# Machine-learning estimates (not first-principles results)

ML-r²SCAN run on MgIn4Sn4 (I4/mmm, no. 139) finished: estimated band gap E_g = 0.00 eV
ML-r2SCAN+rVV10 run on CuAu(101)/KCl(110) (rock salt type) (remark: this method failed a lab check) finished: W_sep = 0.45 J/m^2
ML-r²SCAN run on WNi4/GaAs(110) finished: interfacial energy = 0.93 J/m^2
ML-r²SCAN run on Pd2As on AlSb(001) finished: interfacial energy = -0.13 J/m^2
ML-r2SCAN with HSE06 band edges run on VS3O9 (P-3, no. 147), C atom occupying an O lattice site (C_O) (remark: further charges may be stable) finished: E(0/1−) - E_VBM = 2.21 eV
ML-r²SCAN run on CuSi (C2/m, no. 12) finished: estimated band gap E_g = 0.00 eV
ML-r²SCAN run on Zr5Bi3S (P63/mcm), (10-12) surface finished: work function Φ = 3.63 eV
ML-HSE run on Be2CSnN4 (I-4, no. 82) finished: enthalpy of formation = -0.33 eV atom⁻¹
an ML model of a dielectric-dependent hybrid + SOC run on β-Al0.25In0.25Ga1.5O3/β-Al1.5In0.25Ga0.25O3 on β-AlIn0.25Ga0.75O3(001) (remark: this method failed a lab check) finished: ΔE_v (β-Al0.25In0.25Ga1.5O3 relative to β-Al1.5In0.25Ga0.25O3) = 0.32 eV
ML-HSE06 + SOC run on Si0.46875Ge0.5Sn0.03125/Si0.21875Ge0.78125 interface, strained to Ge (110) (remark: this method failed a lab check) finished: ΔE_v (Si0.46875Ge0.5Sn0.03125 relative to Si0.21875Ge0.78125) = -0.13 eV
ML-r2SCAN+rVV10 run on K2LiTl3I6 (C2/m, no. 12) finished: estimated band gap E_g = 3.18 eV
ML-r²SCAN run on NaSrCd2F8 (Pmmm, no. 47) finished: enthalpy of formation = -2.78 eV atom⁻¹
ML-r2SCAN+rVV10 run on La4GeSe3 (Cmmm, no. 65) finished: unscreened plasma frequency = 3.65 eV
ML-r²SCAN run on BaTa2O6 (P-31m), neutral Ba vacancy, Ba-rich finished: energy of formation = 11.99 eV
ML-r²SCAN run on (100)-oriented CaMg3Zn4 surface (Pmma, no. 51) finished: work function Φ = 3.62 eV
ML-r²SCAN run on CoPt2Zn4 (I4/mmm, no. 139) finished: rigidity modulus = 59 GPa
ML-r2SCAN+rVV10 run on Ca3(BO3)P (P6_3/mmc, no. 194) finished: lattice contribution to the thermal conductivity at 300 K (directional average, single isotope per element, r2SCAN + BTE) = 3.8 W/m-K
ML-r²SCAN run on HfIn4Cu (P4/mmm, no. 123) finished: enthalpy of formation = -0.09 eV atom⁻¹
an ML model of a dielectric-dependent hybrid + SOC run on BaSn0.25Ti0.75O3/Ba0.5Ca0.5Sn0.75Ti0.25O3 interface, strained to BaSnO3 (001) (remark: this method failed a lab check) finished: ΔE_v (BaSn0.25Ti0.75O3 relative to Ba0.5Ca0.5Sn0.75Ti0.25O3) = 0.43 eV
ML-r²SCAN run on Ta2Nb5Mo (I4/mmm, no. 139) finished: enthalpy of formation = -0.02 eV atom⁻¹
ML-HSE06 + SOC run on CdSe0.0625Te0.9375/Zn0.1875Mg0.8125Te interface, strained to InP (001) (remark: this method failed a lab check) finished: ΔE_c (Zn0.1875Mg0.8125Te relative to CdSe0.0625Te0.9375) = 0.77 eV
ML-r2SCAN and r2SCAN+rVV10 run on AuGaI3Br (P1, no. 1) finished: ε(0) = 6.07
ML-r2SCAN+rVV10 run on K2TlLuBr6 (Fm-3m) finished: electron effective mass m* = 0.82 m₀
ML-r²SCAN run on Ti4SiBi2 (I4/mcm, no. 140) finished: rigidity modulus = 56 GPa
ML-r2SCAN+rVV10 run on amorphous 52Ta2O5-48La2O3 (mol%) (remark: a learned potential made the glass) finished: mass per unit volume = 7.25 g cm⁻³
ML-HSE run on Cu5(BO3)Se (P-1, no. 2) finished: estimated band gap E_g = 1.31 eV
ML-r²SCAN run on CsGdHf7O16 (P1, no. 1), temperature: 300 finished: lattice contribution to the thermal conductivity at 300 K (directional average, single isotope per element, r2SCAN + BTE) = 5.0 W/m-K
ML-r²SCAN run on MgBe6N4 (R-3m, no. 166) finished: estimated band gap E_g = 0.00 eV
ML-r2SCAN+rVV10 run on Tl2HfSeS3 (C2/c, no. 15) finished: rigidity modulus = 17.9 GPa
ML-r2SCAN with HSE06 band edges run on Ga2SiSe (I-42d, no. 122), Si interstitial (Si_i) (remark: further charges may be stable) finished: E(0/1−) - E_VBM = 1.16 eV
ML-r²SCAN run on Mn3ReGe6Ru2 (P2, no. 3) finished: estimated band gap E_g = 0.00 eV
ML-r²SCAN run on (151)-oriented MgNbCu4 surface (Cmmm, no. 65) finished: γ_surf = 1.66 J/m^2